| Crystal | Functional | Remark | Result |
|---|---|---|---|
| KNbO3/BiScO3 on SrTiO3(001) | an ML model of a dielectric-dependent hybrid+SOC | this method failed a lab check | valence band offset (KNbO₃ relative to BiScO₃) -0.92 eV |
| BiAl₀.₅Lu₀.₅O₃/K₀.₅Na₀.₅NbO₃ heterojunction, coherently strained to (001)-oriented KTa₀.₅Nb₀.₅O₃ | an ML model of a dielectric-dependent hybrid+SOC | this method failed a lab check | valence band offset (BiAl₀.₅Lu₀.₅O₃ relative to K₀.₅Na₀.₅NbO₃) 0.41 eV |
| YScO₃/Ba₀.₅Pb₀.₅TiO₃ heterojunction, coherently strained to (001)-oriented Sr₀.₅Pb₀.₅TiO₃ | an ML model of a dielectric-dependent hybrid+SOC | this method failed a lab check | valence band offset (YScO₃ relative to Ba₀.₅Pb₀.₅TiO₃) -0.91 eV |
| BaZr₀.₅Sn₀.₅O₃/BaZr₀.₇₅Hf₀.₂₅O₃ heterojunction, coherently strained to (001)-oriented Ba₀.₅Pb₀.₅TiO₃ | an ML model of a dielectric-dependent hybrid+SOC | this method failed a lab check | valence band offset (BaZr₀.₅Sn₀.₅O₃ relative to BaZr₀.₇₅Hf₀.₂₅O₃) -0.12 eV |
| β-Ga₂O₃/β-(Al₀.₇₅In₀.₂₅)₂O₃ heterojunction, coherently strained to (2̄01)-oriented β-Al₁.₂₅Ga₀.₇₅O₃ | an ML model of a dielectric-dependent hybrid+SOC | this method failed a lab check | valence band offset (β-Ga₂O₃ relative to β-Al₁.₅In₀.₅O₃) -0.02 eV |
| β-Al₀.₅In₀.₅GaO₃/β-Ga₂O₃ heterojunction, coherently strained to (2̄01)-oriented β-Al₀.₇₅Ga₁.₂₅O₃ | an ML model of a dielectric-dependent hybrid+SOC | this method failed a lab check | valence band offset (β-Al₀.₅In₀.₅GaO₃ relative to β-Ga₂O₃) 0.46 eV |
| La0.5Bi0.5ScO3/PbZr0.25Ti0.75O3 on LaAl0.75Ga0.25O3(001) | an ML model of a dielectric-dependent hybrid+SOC | this method failed a lab check | valence band offset (La₀.₅Bi₀.₅ScO₃ relative to PbZr₀.₂₅Ti₀.₇₅O₃) -0.10 eV |
| CaSnO₃/Ba₀.₅Pb₀.₅Zr₀.₇₅Ti₀.₂₅O₃ heterojunction, coherently strained to (001)-oriented SrHf₀.₂₅Ti₀.₇₅O₃ | an ML model of a dielectric-dependent hybrid+SOC | this method failed a lab check | valence band offset (CaSnO₃ relative to Ba₀.₅Pb₀.₅Zr₀.₇₅Ti₀.₂₅O₃) -1.52 eV |
| Ba0.5Sr0.5Sn0.25Ge0.75O3/SrZrO3 on LSAT(001) | an ML model of a dielectric-dependent hybrid+SOC | this method failed a lab check | valence band offset (Ba₀.₅Sr₀.₅Sn₀.₂₅Ge₀.₇₅O₃ relative to SrZrO₃) 0.37 eV |
| LaAl₀.₇₅Sc₀.₂₅O₃/AgTa₀.₅Sb₀.₅O₃ heterojunction, coherently strained to (001)-oriented KTaO₃ | an ML model of a dielectric-dependent hybrid+SOC | this method failed a lab check | valence band offset (LaAl₀.₇₅Sc₀.₂₅O₃ relative to AgTa₀.₅Sb₀.₅O₃) -0.33 eV |
| β-(Al₀.₇₅In₀.₂₅)₂O₃/β-(In₀.₂₅Ga₀.₇₅)₂O₃ heterojunction, coherently strained to (010)-oriented β-AlIn₀.₂₅Ga₀.₇₅O₃ | an ML model of a dielectric-dependent hybrid+SOC | this method failed a lab check | valence band offset (β-Al₁.₅In₀.₅O₃ relative to β-In₀.₅Ga₁.₅O₃) -0.29 eV |
| Ba0.5Ca0.5ZrO3/K0.5Na0.5NbO3 on Ba0.5Ca0.5ZrO3(001) | an ML model of a dielectric-dependent hybrid+SOC | this method failed a lab check | valence band offset (Ba₀.₅Ca₀.₅ZrO₃ relative to K₀.₅Na₀.₅NbO₃) -0.71 eV |